Compound, Space group, System, Theory, Result
Tm3Ni3Ga8, Immm, (001) surface, ML-RPBE, DFT-RPBE adsorption energy E_ads of H -0.25 eV
Mg8AuRh(130) slab, P4/m, -, ML-RPBE, *OOH adsorption energy ΔE from RPBE 2.04 eV
Hf4HN2, Cmcm, (131) surface, ML-RPBE, DFT-RPBE adsorption energy E_ads of H -1.07 eV
Ca4MgZn2, R-3m, (01-18) surface, ML-r2SCAN meta-GGA, adsorption energy of H2O calculated with the r²SCAN functional -0.85 eV
BaMnFeMo2O10, C2, (001) surface, an ML model of the study of adsorption in HSE06+D4 (starting from r2SCAN's structures), E_ads of OH (HSE06+D4) 1.43 eV
MgNi2Ga(0001) slab, P63/mmc, -, an ML model of the study of adsorption in HSE06 (starting from r2SCAN's structures), HSE06 adsorption energy of NH3 -0.80 eV
Nb3GaN2(10-10) slab, P63/mmc, -, an ML model of the study of adsorption in HSE06+D4 (starting from r2SCAN's structures), energy change on carbon adsorption using the HSE06 hybrid functional with Grimme's D4 dispersion 2.16 eV
Pt2Mg(210) slab, Pnma, -, ML-RPBE, DFT-RPBE adsorption energy E_ads of H -0.54 eV
CrPd9As19Te, Pm, (10-1) surface, ML-r2SCAN meta-GGA, r²SCAN adsorption energy of H -0.12 eV
VGeSi, C2/c, (11-1) surface, ML-r2SCAN meta-GGA, r²SCAN adsorption energy of H -0.20 eV
CaBi2Ta2O9, C2/m, (31-1) surface, an ML model of the study of adsorption in HSE06+D4 (starting from r2SCAN's structures), E_ads of H2O (HSE06+D4) -1.00 eV
HgGa4As4Se, R3m, (11-20) surface, an ML model of the study of adsorption in HSE06+D4 (starting from r2SCAN's structures), E_ads of CO (HSE06+D4) -0.47 eV
Li2TiN2(110) slab, Ibca, -, an ML model of the study of adsorption in HSE06 (starting from r2SCAN's structures), HSE06-calculated fluorine adsorption energy ΔE_F -0.83 eV
Ir2PtSi, I4/mcm, (101) surface, ML-RPBE, DFT-RPBE adsorption energy E_ads of C 2.02 eV
orthorhombic perovskite dysprosium cobaltite(100) slab, -, -, ML-RPBE, *HCOO adsorption energy ΔE from RPBE -1.09 eV
ZrTa3Ti2As2P4(1-10) slab, P1, -, ML-RPBE, DFT-RPBE adsorption energy E_ads of N -0.95 eV